These notes report only estimates from a machine-learned model of what the named methods would give, not calculations or measurements. Some random noise has been added.

Checked the ML-r2SCAN meta-GGA relaxed separation work for a film of Ag(001) on MgF2(110) with C at a dose of 7.1e14 cm^-2 at the interface (remark: not checked against measurements) and got about 0.32 J/m2.
For a film of Mg(0001) on baddeleyite-structured HfO2(-111) with B at 1.10 monolayer coverage at the interface (remark: not checked against measurements), the work of separation after relaxation at the ML-r2SCAN meta-GGA level of theory is about 0.6 J/m2.
Property: relaxed separation work (lower of the values for leaving the impurity on the film or on the substrate); system: Cu(111) on IrO2(101) with H at an areal density of 12.2 nm^-2 where the two meet (remark: not checked against measurements); ML-r2SCAN meta-GGA value: about 1.1 J/m2.
The table lists the ML-r2SCAN meta-GGA relaxed work of separation for TiAl(101) on TaN-terminated Ta2N(11-21) with 5.9e14 O atoms per square centimetre where the two meet (remark: not checked against measurements) as 2.2 J/m2.
We report the ML-r2SCAN meta-GGA relaxed adhesion energy (work per area to split the interface, minimized over which surface keeps the impurity) for the Sn(100)/LaGaO3(120) stack with 1.1e15 atoms/cm² of N between the layers (remark: not checked against measurements) as 0.0 J/m2.
System: Rh(111) on TiSi(110) with B at 0.88 monolayer coverage trapped beneath the film (remark: this method has passed no lab check, and failed one on pairs that react); functional: ML-r2SCAN+rVV10; work of separation (relaxed separated slabs minus the joined interface, per unit area, with the impurity on its preferred side): 3.96 J/m2.
Property: work of adhesion (energy per area to part the interface into relaxed surfaces, leaving the impurity where the energy is lower); system: the Au(001)/WB(112) junction incorporating an amount of N equivalent to 0.44 ML (remark: not checked against measurements); ML-r2SCAN meta-GGA value: 0.89 J/m2.
ML-r2SCAN+rVV10 puts the interfacial work of separation (both surfaces relaxed, impurity retained by the one that binds it more strongly) for the Pd(001)/Pd-terminated PdCoO2(0001) interface with Si impurities at 1.1e15 cm⁻² (remark: this method has passed no lab check, and failed one on pairs that react) at 5.5 J/m2.
Here the relaxed work of separation (cost per unit area of detaching the film, with the impurity on the more favourable face) for WO2(111) coated with Ag(001), with 4.6e14 atoms/cm² of B at the boundary (remark: not checked against measurements) is given by ML-r2SCAN meta-GGA as 1.2 J/m2.
Property: relaxed film-substrate work of separation; system: the Mo(110)/Sr-terminated SrHfO3(010) stack with 2/3 ML of O between the layers (remark: this method failed a lab check: a work of adhesion's change between two substrates); ML-r2SCAN+rVV10 value: 1.2 J/m2.
The interfacial work of separation (both surfaces relaxed, impurity retained by the one that binds it more strongly) for NiAl(110)/MoB(110) with 1.3e15 atoms/cm² of Cl between film and substrate (remark: not checked against measurements), according to ML-r2SCAN meta-GGA, is 1.23 J/m2.
We consider Os(0001) on B-terminated NbB2(0001) with C at 8.6 atoms per nm² between them (remark: this method has passed no lab check, and failed one on pairs that react), for which the ML-r2SCAN+rVV10 relaxed adhesion energy (work per area to split the interface, minimized over which surface keeps the impurity) is 3.38 J/m2.
The relaxed work of separation (cost per unit area of detaching the film, with the impurity on the more favourable face) obtained with ML-r2SCAN meta-GGA for Pt(111) on rutile-structured GeO2(110) with H impurities at 9.8e14 cm⁻² where the two meet (remark: not checked against measurements) is 0.13 J/m2.
